Values estimated by a neural network for materials that may not exist (not first-principles results)

Within ML-r2SCAN+rVV10, NaTlTcBr6 in P-31c is found to have an average electron effective mass of 6 m_0.

Within ML-r2SCAN+rVV10, Bi₂Mo₃Te₃ in C2/m is found to have a B0 of 32 GPa.

Within ML-r2SCAN+rVV10, the Ni₂BiSe₂ homobilayer (remark: this method failed a lab check) is found to have an interlayer separation energy of 0.48 J m-2.

Mg3Si2Te6 in Amm2 was studied in an ML model of an optimally tuned hybrid with spin-orbit coupling, where its predicted bandgap energy equals 2.0 eV.

Within ML-HSE06, the (001) surface of YTeF in P21/m (from the bulk band edges) is found to have an IP of 5.9 eV.

Within an ML model of an optimally tuned hybrid with spin-orbit coupling, Cr₂Se₃O₃ in Ccc2 is found to have a predicted bandgap energy of 1.1 eV.

Within ML-r2SCAN+U, with HSE06's ε∞, BiSbO₄(OH)₂ in P-1 is found to have an ε(0) of 12.

MnGa₄NiRh₆ in P-3m1 was studied in ML-r2SCAN, where its resistivity ρ at 300 K equals 13 μΩ·cm.